ML estimates for known or invented materials (not simulated directly).

ML-HSE06 with spin–orbit coupling run on InAs0.75P0.25–Al0.25Ga0.75Sb heterointerface grown on InP(001) (remark: this method failed a lab check) finished: valence-band edge of InAs0.75P0.25 above that of Al0.25Ga0.75Sb = -0.73 eV
an ML model of the study of a defect (r²SCAN+rVV10, against HSE06's band edges) run on indium monoantimonide (InSb) [P6_3mc], substitutional tungsten impurity at the indium site (remark: further charges may be stable) finished: ΔE_f of the defect at midgap under optimal growth conditions for its formation = 2.97 eV